Surrogate-model predictions

estimated r2SCAN+rVV10 gives the Al3Sc(111)–N-terminated tungsten carbide-type TaN(10−12) interface (remark: this method has passed no lab check, and failed one on pairs that react) a work of separation of 2.91 J/m².

estimated r2SCAN+rVV10 predicts that BeSe(110) covered by Pd4S(100) (remark: this method failed a lab check: work of separation) has a work of separation of 1.43 J/m².

estimated r2SCAN+rVV10 predicts that InAs(111)A covered by bcc W(111) (remark: this method failed a lab check: work of separation) has a work of separation of 2.91 J/m².

estimated r2SCAN+rVV10 gives Ti(0001) covered by Zr3AlN(001) a work of separation of 3.73 J/m².

estimated r2SCAN+rVV10 predicts that P-3m1 Ag2F(01-11) on P-6m2 ZrTe(10-11) has a work of separation of 2.51 J/m².

estimated r2SCAN+rVV10 gives fcc Co(110) covered by MnIr(101) a work of separation of 4.33 J/m².

estimated r2SCAN+rVV10 predicts that Ge(100) covered by Sc2C(01-11) (remark: this method failed a lab check: work of separation) has a work of separation of 1.96 J/m².

estimated r2SCAN+rVV10 gives P6222 NbGe2(10-10) on Pnma MoGe2(001) a work of separation of 3.07 J/m².

estimated r2SCAN+rVV10 gives AuSn(10-10) covered by TiSi2(010) (Cmcm) a work of separation of 2.18 J/m².

estimated r2SCAN+rVV10 predicts that Pnma LaRhO3(100) on Fd-3m ZnAl2O4(110) has a work of separation of 3.26 J/m².

estimated r2SCAN+rVV10 gives ZnTiO3(0001) covered by ScNi2(111) (remark: this method failed a lab check: work of separation) a work of separation of 3.78 J/m².

estimated r2SCAN+rVV10 gives Fm-3m Co2FeAl(100) on Fd-3m Co3O4(100) (remark: this method failed a lab check: work of separation) a work of separation of 3.35 J/m².

estimated r2SCAN+rVV10 gives Cu2SnTe3(121) covered by ScSe(100) a work of separation of 0.83 J/m².

estimated r2SCAN+rVV10 gives Ba3TiS5(001) covered by PbF4(001) a work of separation of 2.4 J/m².

estimated r2SCAN+rVV10 predicts that P(010) covered by Ca3Ti2O7(100) has a work of separation of 0.45 J/m².

estimated r2SCAN+rVV10 gives BaNiF6(11-20) covered by HoRh(111) (remark: this method failed a lab check: work of separation) a work of separation of 4.66 J/m².

estimated r2SCAN+rVV10 predicts that NaInS2(10-11) covered by Mo3B2(110) (remark: this method failed a lab check: work of separation) has a work of separation of 2.23 J/m².

estimated r2SCAN+rVV10 predicts that SrH2(100) covered by TmMg(100) (remark: this method failed a lab check: work of separation) has a work of separation of 1.5 J/m².

estimated r2SCAN+rVV10 gives LaTaO4(100) covered by TaN(10-11) (P-62m) (remark: this method failed a lab check: work of separation) a work of separation of 1.56 J/m².

estimated r2SCAN+rVV10 predicts that SrPd5(0001) covered by CoSn(0001) has a work of separation of 3.87 J/m².

estimated r2SCAN+rVV10 predicts that rhombohedral Ga2O3(10-11) covered by SrGeTeO6(11-20) has a work of separation of 1.75 J/m².

estimated r2SCAN+rVV10 gives P63/mmc BaAgSb(11-20) on Pnnm CaCl2(110) a work of separation of 0.41 J/m².

estimated r2SCAN+rVV10 gives P63/mcm Hf5Ge3(0001) on P-3m1 ZrSe2(0001) (remark: this method failed a lab check: work of separation) a work of separation of 1.83 J/m².

estimated r2SCAN+rVV10 predicts that TaP(001) covered by ZrTe3(10-1) has a work of separation of 2.66 J/m².

estimated r2SCAN+rVV10 gives LaMg2(100) covered by Pm(0001) a work of separation of 1.92 J/m².

estimated r2SCAN+rVV10 predicts that Ag(001) on HfO2(100) (polar orthorhombic hafnia structure) (remark: this method failed a lab check: a work of adhesion's change between two substrates) has a work of separation of 0.73 J/m².

estimated r2SCAN+rVV10 gives Sn(100) covered by SrTl(100) a work of separation of 1.53 J/m².

estimated r2SCAN+rVV10 predicts that InGaP2(112) [zincblende (110)] covered by LiTl(110) (remark: this method failed a lab check: work of separation) has a work of separation of 1.02 J/m².

estimated r2SCAN+rVV10 gives La2BiO2(101) covered by cubic TaN(100) a work of separation of 1.29 J/m².

estimated r2SCAN+rVV10 gives C2/m Ga2O3(100) on Fm-3m LaP(100) a work of separation of 0.69 J/m².

estimated r2SCAN+rVV10 predicts that YF3(010) covered by TmAu(110) (remark: this method failed a lab check: work of separation) has a work of separation of 0.88 J/m².

estimated r2SCAN+rVV10 gives LaCuO2(01-12) covered by Pd(111) (remark: this method failed a lab check: work of separation) a work of separation of 1.47 J/m².